Rough figures, taken from calculations and perturbed at random

Calculations on N at a site normally held by O immediately neighbouring the Sn_Hf substitutional defect in monoclinic HfO2 with approximate HSE06 (remark: the host may rearrange around N_O–Sn_Hf(+5)) yield a ε(+5/+4) referenced to the valence band edge of 0.37 eV.
With approximate HSE06, we obtain for Ta replacing a Zr atom next to an extra, interstitial H atom in monoclinic ZrO2 a thermodynamic +2/0 level above the valence band of 3.23 eV.
With approximate HSE06, we obtain for N replacing an O atom in θ-Al2O3 a location of ε(+1/0) above the valence band edge of 1.25 eV.
With approximate HSE06, we obtain for Y occupying one Al site and S occupying one N site side by side in wurtzite AlN a transition level above valence band (+1/0) of 5.57 eV.
With approximate HSE06, we obtain for one Sc atom in place of a host Hf atom adjacent to Mg at a site normally held by Hf in Hf0.5Zr0.5O2 in hafnia's polar orthorhombic form, with Hf and Zr in alternate (001) planes (remark: the host may rearrange around Mg_Hf–Sc_Hf(+2); the host may rearrange around Mg_Hf–Sc_Hf(+1)) a transition level above valence band (+2/+1) of 0.2 eV.
With approximate HSE06, we obtain for the nearest-neighbour pair of C occupying one N site and substitutional Si on the N site in beta-Si3N4 a ε(0/-2) above the valence band maximum of 4.95 eV.
With approximate HSE06, we obtain for P replacing a Si atom in α-quartz SiO2 a +1/-1 level, VBM-referenced of 6.11 eV.
Calculations on the nearest-neighbour pair of substitutional N on the O site and Li substituting for Ga in β-Ga2O3 with approximate HSE06 yield a -2/-3 level relative to the VBM of 3.66 eV.
Calculations on a nearest-neighbor pair of Mg at a Si site and substitutional B on the Si sublattice in 4H-SiC with approximate HSE06 (remark: B_Si–Mg_Si can rearrange into a lower defect) yield a thermodynamic charge transition level (0/-1) from the valence band of 0.25 eV.